A fitted model's guesses for known or invented materials (not simulated directly):

ML-r2SCAN+rVV10 run on silicon aluminum oxynitride glass (Al/(Si+Al) = 0.4, N/(N+O) = 0.47) (remark: a learned potential made the glass) finished: formation energy = -2.09 eV/atom
ML-r2SCAN+rVV10 run on amorphous Te51Se49 (remark: a learned potential made the glass) finished: formation energy = 0.09 eV/atom